# A fitted model's guesses

| Compound | Symmetry | System | Method | Remark | Result |
|---|---|---|---|---|---|
| Al5S5Br | No. 11 | - | ML-DFT-r2SCAN | - | optical dielectric constant 5.10 |
| Os(0001) coating on TiO2-terminated SrTiO3(001) (cubic perovskite structure) | - | - | ML-r2SCAN+rVV10 with HSE06 band edges | - | n-type Schottky barrier height 0.44 eV |
| hexagonal Na3As(0001)/orthorhombic AlGaN2(100) [wurtzite (11-20)] junction | - | - | ML-r2SCAN+rVV10 | this method failed a lab check | work of separation 0.92 J m⁻² |
| SmMn6Sn3Rh3 | No. 176 | - | ML-DFT-r2SCAN | - | formation enthalpy -0.39 eV/atom |
| Ti6GaN4 | No. 63 | Ga/Ti site exchange, charge: 0 | ML-DFT-r2SCAN | - | formation energy of a close antisite pair 3.99 eV |
| BaGeTeO6 | No. 188 | fluorine replacing tellurium | ML-DFT-HSE06 | further charges may be stable | (+1/0) donor level above the valence band 1.70 eV |
| CdMnTeO6 | No. 149 | at T = 300 K | ML-DFT-r2SCAN | - | isotope-pure lattice thermal conductivity (LTC) 10.2 W/mK |
| Y6Co3B6Ir16 | No. 166 | (01-18)-oriented surface | ML-RPBE | - | chlorine adsorption energy calculated with the RPBE functional -1.96 eV |
| Sr3Si2O7 | No. 14 | V_Sr migration, ion charge: 1, path: the easiest | ML-HSE06 on a learned potential's paths | - | diffusion energy barrier 1.35 eV |
| As42Ge9S44Te5 glass | - | - | ML-r2SCAN+D3 | a learned potential made the glass | energy of formation -0.06 eV/atom |
| ordered LaAl0.5In0.5O3 | No. 14 | - | ML-DFT-r2SCAN | - | static dielectric constant ε0 23.9 |
| Li(110) coating on NiGe(111) (MnP structure) | - | - | ML-r2SCAN+rVV10 | this method failed a lab check | work of separation 2.16 J m⁻² |
| Ca4P2O | I4/mmm | (001) surface, from the bulk band edges | ML-r2SCAN+rVV10 | - | ionization energy 3.70 eV |
| rhodium (Rh) | No. 217 | isolated Cu impurity | ML-DFT-r2SCAN | - | solution energy referenced to the solute's elemental chemical potential 0.25 eV |
| crystalline RuTa/amorphous Al2O3, with 7 O/nm² at the interface | - | - | ML-DFT-r2SCAN | a learned potential made the glass | ideal work of separation with unrelaxed surfaces 2.11 J m⁻² |
| vanadium (V) | No. 213 | isolated Se impurity | ML-DFT-r2SCAN | - | solution energy referenced to the solute's elemental chemical potential -1.36 eV |
| aluminum oxyfluoride (AlOF) | No. 166 | - | ML-r2SCAN, quasi-harmonic to first order | - | r2SCAN-calculated average linear thermal expansivity at room temperature 8.9 ppm/°C |
| ZrRh3–GaSb(001) interface | - | - | ML-DFT-r2SCAN | - | specific interfacial energy 0.26 J m⁻² |
| Ge26Se54Te20 glass | - | - | ML-r2SCAN+rVV10 | a learned potential made the glass | formation energy E_f -0.12 eV/atom |
| Li(110) coating on K-terminated KMgF3(001) (cubic perovskite structure) | - | - | ML-r2SCAN+rVV10 | this method failed a lab check | work of separation 0.29 J m⁻² |
| GdScRuB6 | No. 55 | - | ML-DFT-r2SCAN | - | free-carrier plasma frequency 2.04 eV |
| SrLaS2F | No. 129 | - | ML-DFT-r2SCAN | - | static dielectric constant ε0 15.8 |
| SrNi6S8 | P3 | (0001) surface | an ML model of the study of adsorption in HSE06+D4 (starting from r2SCAN's structures) | - | CO adsorption energy (HSE06+D4) -1.04 eV |
| Ga6Ir2Pd4Au3 | No. 83 | - | ML-DFT-r2SCAN | - | electrical resistivity at 300 K 22.1 μΩ cm |
| niobium nitride (NbN) | No. 189 | (10-11)-oriented surface | an ML model of the study of adsorption in HSE06+D4 (starting from r2SCAN's structures) | - | ΔE_ads of H (HSE06-D4) -1.10 eV |
| K4FeTe3 | No. 62 | magnesium interstitial defect | an ML model of the study of a defect (r2SCAN, against HSE06's band edges) | further charges may be stable | defect formation enthalpy at mid-gap EF under the growth conditions most favourable to the defect 2.39 eV |
| K6Na2BeCo2O7 | No. 38 | - | ML-DFT-r2SCAN | - | optical dielectric constant 3.09 |
| PbSiO3 | P-1 | interstitial O | ML-r2SCAN with HSE06 band edges | further charges may be stable | (0/-1) acceptor level above the valence band 1.66 eV |
| tetragonal Zn3P2(100)/tetragonal MgAs4(100) junction | - | - | ML-r2SCAN+rVV10 | this method failed a lab check | work of separation 0.79 J m⁻² |
| Sr4HgAs2S2 | No. 139 | - | ML-DFT-r2SCAN | - | lattice contribution to the thermal conductivity at room temperature (directional average, single isotope per element, r2SCAN + BTE) 2.02 W/mK |
| Al0.875Ga0.125As0.875P0.125/In0.375Al0.625As0.4375P0.5625 on GaAs(001) | - | - | ML-HSE06 with spin–orbit coupling | this method failed a lab check | conduction-band edge of In0.375Al0.625As0.4375P0.5625 above that of Al0.875Ga0.125As0.875P0.125 0.04 eV |
| ordered Ba0.1Sr0.6Ca0.3O | No. 148 | - | ML-DFT-r2SCAN | - | hole eff. mass 2.06 m_e |